{"formula": "Ba2PdZn3Ge4", "sg": "P-4m2", "xc": "ML-DFT (r2SCAN)", "opaque-surface solar absorptance α_sol [%]": 40.4}
{"formula": "EuYAu2Cu2", "sg": "P-3m1", "xc": "ML-DFT (r2SCAN)", "opaque-surface solar absorptance α_sol [%]": 35.1}
{"formula": "AgPtP", "sg": "Pmc2_1", "xc": "ML-DFT (r2SCAN)", "opaque-surface solar absorptance α_sol [%]": 50.3}
{"formula": "Sc6Rh5Sn", "sg": "Cmmm", "xc": "ML-DFT (r2SCAN)", "opaque-surface solar absorptance α_sol [%]": 41.9}
{"formula": "TmPd2Ge", "sg": "Pnma", "xc": "ML-DFT (r2SCAN)", "opaque-surface solar absorptance α_sol [%]": 45.8}
{"formula": "Ni9Sn3Ge5Ir4", "sg": "Pmmm", "xc": "ML-DFT (r2SCAN)", "opaque-surface solar absorptance α_sol [%]": 41.5}
{"formula": "Ge2MgIn3", "sg": "Cmmm", "xc": "ML-DFT (r2SCAN)", "opaque-surface solar absorptance α_sol [%]": 19.5}
{"formula": "SrCaCuSb2", "sg": "Cmc21", "xc": "ML-r2SCAN+rVV10", "opaque-surface solar absorptance α_sol [%]": 65.0}
{"formula": "SrScGe2", "sg": "Pnma", "xc": "ML-DFT (r2SCAN)", "opaque-surface solar absorptance α_sol [%]": 56.0}
{"formula": "YMg3Zn3", "sg": "Fmm2", "xc": "ML-DFT (r2SCAN)", "opaque-surface solar absorptance α_sol [%]": 29.4}
{"formula": "TaVIrPd", "sg": "Pmmm", "xc": "ML-DFT (r2SCAN)", "opaque-surface solar absorptance α_sol [%]": 39.1}
{"formula": "Y2Bi3InAl4", "sg": "Imm2", "xc": "ML-DFT (r2SCAN)", "opaque-surface solar absorptance α_sol [%]": 36.1}
{"formula": "Zn2Cr5Co3Rh10", "sg": "I4/mmm", "xc": "ML-DFT (r2SCAN)", "opaque-surface solar absorptance α_sol [%]": 30.9}
{"formula": "MoPd4Pt", "sg": "P2/m", "xc": "ML-DFT (r2SCAN)", "opaque-surface solar absorptance α_sol [%]": 26.1}
{"formula": "NiTe4In5", "sg": "P4/mmm", "xc": "ML-DFT (r2SCAN)", "opaque-surface solar absorptance α_sol [%]": 44.4}
{"formula": "Pd4Pt4Au", "sg": "I4/mmm", "xc": "ML-DFT (r2SCAN)", "opaque-surface solar absorptance α_sol [%]": 23.1}